In place of calculations or measurements, all entries below give a machine-learned model's estimate of what the named method would yield. Some random noise has been added.

With exchange and correlation described by estimated DFT (r2SCAN), the segregation energy per dopant atom for one Sc atom in an interstitial position in the interfacial region of zirconium disilicide/germanium(001) (remark: an idealized interface) is -2.21 eV.
Next is Ga substituting for Si at the interface that silicon(111) forms with Au$_{3}$Zn (remark: an idealized interface), where estimated DFT (r2SCAN) puts the interface segregation energy (lowest-energy interface site minus semiconductor bulk site) at about -0.5 eV.
Within the estimated DFT (r2SCAN) approximation, the bulk-to-interface transfer energy (dopant energy at the best interface site minus that in the semiconductor) for the Fe_i defect at the boundary between silicon(110) and a film of Er$_{3}$Si$_{5}$ (remark: an idealized interface) takes the value -2.65 eV.
The segregation energy (dopant energy at the best interface site minus that inside the semiconductor) for an interface between lutetium and silicon(111) containing B on a host lattice site (remark: an idealized interface), according to estimated DFT (r2SCAN), is about -1.22 eV.
The minimum segregation energy (interface minus semiconductor interior, at the most favourable site) obtained with estimated DFT (r2SCAN) for an interstitial Ag atom at the interface between molybdenum and silicon(001) (remark: an idealized interface) is -1.6 eV.
In the estimated DFT (r2SCAN) description of the nickel germanide/germanium(001) interface with the Cu interstitial (remark: an idealized interface), the segregation energy (best interface site versus semiconductor bulk, negative values favour pile-up) is -1.3 eV.
For the interface segregation energy (lowest-energy interface site minus semiconductor bulk site) of one Be atom in place of a host Ge atom in the interfacial region of strontium/germanium(001) (remark: an idealized interface), estimated DFT (r2SCAN) yields -0.93 eV.
For the segregation energy (best interface site versus semiconductor bulk, negative values favour pile-up) of the Sn_Si substitutional defect at an interface site in the RhBi/silicon(001) stack (remark: an idealized interface), estimated DFT (r2SCAN) yields -0.4 eV.
The estimated DFT (r2SCAN) value of the segregation energy (energy change on moving the dopant from inside the semiconductor to its most stable interface site) for Bi on a host lattice site at the interface of LaPd$_{3}$ on silicon(001) (remark: an idealized interface) is about -1.0 eV.
If you need the segregation energy per dopant atom for Te on a host lattice site at the boundary between silicon(111) and a film of pentatungsten trisilicide (remark: an idealized interface), estimated DFT (r2SCAN) gives about -1.37 eV.
The estimated DFT (r2SCAN) number for the segregation energy (energy change on moving the dopant from inside the semiconductor to its most stable interface site) of the As-on-Ge substitution at the interface between thallium (hcp) and germanium(111) (remark: an idealized interface) is -1.0 eV.
As for a single Sb atom replacing Si at an interface site in the osmium dioxide/SiGe(001) stack (remark: an idealized interface), the minimum segregation energy (interface minus semiconductor interior, at the most favourable site) with estimated DFT (r2SCAN) comes out at -1.0 eV.
